# Surrogate-model predictions for possibly hypothetical materials

KLaO2 (space group C2221); ML-r2SCAN; static permittivity: 17.1
Ta$_{8}$Nb$_{7}$BaC$_{16}$(301) surface (space group P-1); ML-r2SCAN; surface energy: 1.21 J/m²
a-As–Sb–Se–S (10 at.% As, 30 at.% Sb, 53 at.% Se and 7 at.% S); ML-r2SCAN with HSE06's shift (remark: a learned potential made the glass; this method failed a lab check); predicted Tauc gap: 1.41 eV
SrY2NiO5 (space group Immm), (011) surface, from the bulk band edges; ML-HSE06; ionization potential: 3.80 eV
P$_{10}$Ag$_{12}$Br$_{10}$S$_{8}$(010) surface (space group P-1), from the bulk band edges; ML-HSE06; ionization potential: 6.45 eV
Sn$_{2}$ZnSe$_{4}$ (space group C2); ML-r2SCAN+rVV10; mean electron mass: 0.41 electron masses
delafossite NdCuO$_{2}$, Nd-on-Cu antisite defect; ML-HSE06 (remark: further charges may be stable; 4f levels left out); transition level above valence band (0/-1): 3.11 eV
Si(001)/NbTe$_{2}$ interface; ML-r2SCAN; interface energy: 0.96 J/m²
amorphous silicon yttrium magnesium oxide (Y/(Si+Y+Mg) = 0.32, Mg/(Si+Y+Mg) = 0.27); an ML model of a learned potential; density: 3.59 g/cm³
Sc$_{3}$O$_{3}$N (space group P6$_{3}$/m); ML-r2SCAN, quasi-harmonic to first order; mean linear thermal expansion at 300 K by r2SCAN: 7.0 10⁻⁶/K
Au$_{2}$Mo$_{2}$Ta$_{2}$Hf (space group P4/nmm); ML-PBEsol; bulk modulus: 206 GPa
Am2OSe2 (space group Ibam); ML-r2SCAN; shear modulus: 29.8 GPa